Estimated by a model fitted to DFT

With surrogate r2SCAN+rVV10, we obtain for P63/mmc NiSb(0001) on Fm-3m Ag(110) a work of interfacial separation of 2.2 J m⁻². With surrogate r2SCAN+rVV10, we obtain for Fm-3m LiI(100) on Fm-3m NaCl(100) a work of interfacial separation of 0.23 J m⁻². Calculations on a Pd (100) [Fm$\bar{3}$m]/PbSe (100) [Fm$\bar{3}$m] junction with surrogate r2SCAN+rVV10 (remark: this method failed a lab check: work of separation) yield a work of interfacial separation of 2.06 J m⁻². Calculations on a K$_{2}$S (110) [Fm$\bar{3}$m]/Cr$_{2}$O$_{3}$ (01$\bar{1}$2) [R$\bar{3}$c] junction with surrogate r2SCAN+rVV10 yield a work of interfacial separation of 0.89 J m⁻². With surrogate r2SCAN+rVV10, we obtain for a Sb (0001) [R$\bar{3}$m]/TmMg (110) [Pm$\bar{3}$m] junction a work of interfacial separation of 1.53 J m⁻². Calculations on an As$_{2}$Te$_{3}$ (001) [C2/m]/CaSO$_{4}$ (100) [Cmcm] junction with surrogate r2SCAN+rVV10 yield a work of interfacial separation of 0.23 J m⁻². Calculations on a B$_{13}$C$_{2}$ (01$\bar{1}$2) [R$\bar{3}$m]/Bi$_{2}$Al$_{4}$O$_{9}$ (010) [Pbam] junction with surrogate r2SCAN+rVV10 (remark: this method failed a lab check: work of separation) yield a work of interfacial separation of 1.17 J m⁻². Calculations on a Nb$_{2}$Se$_{3}$ (10$\bar{1}$) [P2$_{1}$/m]/CaO (100) [Fm$\bar{3}$m] junction with surrogate r2SCAN+rVV10 (remark: this method failed a lab check: work of separation) yield a work of interfacial separation of 0.55 J m⁻². Calculations on a V$_{3}$B$_{2}$ (100) [P4/mbm]/Zr$_{2}$Ni (101) [I4/mcm] junction with surrogate r2SCAN+rVV10 yield a work of interfacial separation of 4.64 J m⁻². Calculations on a Pd$_{2}$B (101) [Pnnm]/BaMoO$_{4}$ (101) [I4$_{1}$/a] junction with surrogate r2SCAN+rVV10 (remark: this method failed a lab check: work of separation) yield a work of interfacial separation of 0.62 J m⁻². With surrogate r2SCAN+rVV10, we obtain for a Co$_{2}$FeAl (110) [Fm$\bar{3}$m]/Co$_{2}$MnGe (110) [Fm$\bar{3}$m] junction a work of interfacial separation of 5.5 J m⁻². Calculations on a V$_{3}$S (110) [I$\bar{4}$2m]/WB (001) [I4$_{1}$/amd] junction with surrogate r2SCAN+rVV10 yield a work of interfacial separation of 4.2 J m⁻². With surrogate r2SCAN+rVV10, we obtain for a LiF (100) [Fm$\bar{3}$m]/MnTe (10$\bar{1}$2) [P6$_{3}$/mmc] junction a work of interfacial separation of 0.3 J m⁻². With surrogate r2SCAN+rVV10, we obtain for a Ta$_{2}$Si (211) [I4/mcm]/CdTe (110) [F$\bar{4}$3m] junction (remark: this method failed a lab check: work of separation) a work of interfacial separation of 1.43 J m⁻². With surrogate r2SCAN+rVV10, we obtain for a Ta$_{5}$B$_{6}$ (111) [Cmmm]/ThP (100) [Fm$\bar{3}$m] junction a work of interfacial separation of 2.55 J m⁻². With surrogate r2SCAN+rVV10, we obtain for a ZrGe$_{2}$ (010) [Cmcm]/Nb$_{3}$Te (111) [Pm$\bar{3}$n] junction a work of interfacial separation of 3.67 J m⁻². Calculations on a NbSi$_{2}$ (10$\bar{1}$0) [P6$_{2}$22]/Sm (0001) [P6$_{3}$/mmc] junction with surrogate r2SCAN+rVV10 yield a work of interfacial separation of 3.09 J m⁻². With surrogate r2SCAN+rVV10, we obtain for Pm-3m TiRu(110) on Im-3 CoSb3(110) (remark: this method failed a lab check: work of separation) a work of interfacial separation of 2.98 J m⁻². With surrogate r2SCAN+rVV10, we obtain for a NiSb (10$\bar{1}$0) [P6$_{3}$/mmc]/LaNi$_{2}$ (100) [Fd$\bar{3}$m] junction a work of interfacial separation of 2.49 J m⁻². With surrogate r2SCAN+rVV10, we obtain for a TiB$_{2}$ (0001) [P6/mmm]/Al (100) [Fm$\bar{3}$m] junction a work of interfacial separation of 4.23 J m⁻². Calculations on a LaCu$_{2}$ (10$\bar{1}$0) [P6/mmm]/ZnGa$_{2}$O$_{4}$ (110) [Fd$\bar{3}$m] junction with surrogate r2SCAN+rVV10 (remark: this method failed a lab check: work of separation) yield a work of interfacial separation of 2.25 J m⁻². Calculations on a CoGe$_{2}$ (110) [Cmce]/BaMgF$_{4}$ (010) [Cmc2$_{1}$] junction with surrogate r2SCAN+rVV10 (remark: this method failed a lab check: work of separation) yield a work of interfacial separation of 0.51 J m⁻². With surrogate r2SCAN+rVV10, we obtain for Fm-3m Ag(100) on P42/mnm V8N(100) a work of interfacial separation of 3.18 J m⁻². With surrogate r2SCAN+rVV10, we obtain for a Cu (100) [Fm$\bar{3}$m]/BaH$_{2}$ (100) [Pnma] junction (remark: this method failed a lab check: work of separation) a work of interfacial separation of 1.47 J m⁻².